Learned estimates of DFT results for possibly hypothetical materials (not first-principles results):

Hf3CBi (Pm-3m, #221), V_{Hf} migration, path: the easiest | ML-r2SCAN on a learned potential's paths | migration barrier 1.6 eV
Hg2Ni3SeO4 (I-4m2), Ni migration by the vacancy mechanism, charge: 2, path: the easiest | ML-r2SCAN+rVV10 on a learned potential's paths | migration barrier 1.1 eV
InSbS4 (Imma, #74), V_{S} migration, ion charge: -2, path: the easiest | ML-r2SCAN+rVV10 on a learned potential's paths | migration barrier 0.9 eV
ScZn2Pd5 (I4/mmm, #139), V_{Pd} migration, path: the easiest | ML-r2SCAN on a learned potential's paths | migration barrier 1.0 eV
CaYCuO3 (P2_1/c, #14), V_{Cu} migration, ion charge: 2, path: the easiest | ML-HSE06 on a learned potential's paths | migration barrier 1.5 eV
Zn4Ga2HgS8 (C2, #5), interstitial S (S_{i}) diffusion, path: the easiest | ML-r2SCAN on a learned potential's paths | migration barrier 0.6 eV
zinc tungstate (I4_1/a, #88), interstitial Zn (Zn_{i}) diffusion, ion charge: 2, path: the easiest | ML-HSE06 on a learned potential's paths | migration barrier 0.8 eV
CoTe (F-43m), Co migration by the interstitial mechanism, charge: 2, path: the easiest | ML-HSE06 on a learned potential's paths | migration barrier 0.6 eV
ScInS2 (C2/c, #15), V_{Sc} migration, ion charge: 2, path: the easiest | ML-r2SCAN+rVV10 on a learned potential's paths | migration barrier 1.4 eV
Y3LuO6 (Pm, #6), V_{O} migration, ion charge: -2, path: the easiest | ML-r2SCAN on a learned potential's paths | migration barrier 0.7 eV
LiSr2AlSe4 (I-42m, #121), V_{Li} migration, ion charge: 1, path: the easiest | ML-r2SCAN+rVV10 on a learned potential's paths | migration barrier 0.7 eV
Sc3Se4 (C2/m, #12), V_{Se} migration, path: the easiest | ML-r2SCAN+rVV10 on a learned potential's paths | migration barrier 1.9 eV
CuBS2 (P-42m, #111), V_{S} migration, ion charge: -2, path: the easiest | ML-HSE06 on a learned potential's paths | migration barrier 1.2 eV
Sn3Bi2Sb6 (R-3m, #166), V_{Sb} migration, path: the easiest | ML-r2SCAN+rVV10 on a learned potential's paths | migration barrier 0.7 eV
BaCu4Ag (Cmmm, #65), V_{Ba} migration, path: the easiest | ML-r2SCAN on a learned potential's paths | migration barrier 0.7 eV
indium(III) nitride (P6_3mc, #186), V_{N} migration, ion charge: -3, path: the easiest | ML-r2SCAN on a learned potential's paths | migration barrier 2.0 eV